Values estimated by a neural network for real and hypothetical materials (not first-principles results).

Within ML-r2SCAN, the (010) surface of Br4 Ge1 Hf1 I2 (Cm) is found to have a VBM depth below vacuum of 6.66 eV.
Within ML-r2SCAN, Cu4 Sc5 Si6 Y5 (Cmcm) is found to have a resistivity ρ at 300 K of 129 μΩ·cm.
Within ML-r2SCAN, amorphous N52Si48 oxynitride with 30% N (remark: a learned potential made the glass) is found to have an energy of formation of -1.82 eV atom⁻¹.
Sr2YCu2GaO7 (Ima2) was studied in ML-r²SCAN and HSE06, where its clamped-ion dielectric permittivity ε(∞) equals 4.19.
Within ML-r²SCAN+rVV10, ordered ZnSiAs<sub>0.5</sub>P<sub>1.5</sub> (R3) is found to have a formation energy from the elements of -0.34 eV atom⁻¹.
Within ML-HSE06 + SOC, the In<sub>0.25</sub>Ga<sub>0.75</sub>As<sub>0.4375</sub>P<sub>0.5625</sub>–Al<sub>x</sub>Ga<sub>1−x</sub>As (x = 0.25) heterointerface, pseudomorphic on GaAs(001) (remark: this method failed a lab check) is found to have an E<sub>c</sub>(second layer) - E<sub>c</sub>(first layer) of 0.11 eV.
Within ML-HSE06, a substitutional thulium impurity at the germanium site in GeO₂ (P3₂21) (remark: further charges may be stable; 4f levels left out) is found to have an E(0/1-) - E<sub>VBM</sub> of 1.72 eV.
Within ML-HSE06 + SOC, the In<sub>0.4375</sub>Al<sub>0.0625</sub>Ga<sub>0.5</sub>As–InAs<sub>1−x</sub>P<sub>x</sub> (x = 0.1875) heterointerface, pseudomorphic on AlAs<sub>0.25</sub>Sb<sub>0.75</sub>(001) (remark: this method failed a lab check) is found to have an E<sub>c</sub>(second layer) - E<sub>c</sub>(first layer) of -0.09 eV.